Machine-learning estimates, not calculations

formula & theory & work of separation [J/m²] \\
\hline
R-3m PtCoO2(11-20)/P63/mmc Co(10-10) interface & ML-predicted r2SCAN+rVV10 & 2.89 \\
R-3m Ge4As2Te7(0001)/P63/mmc BN(0001) interface & ML-predicted r2SCAN+rVV10 & 0.27 \\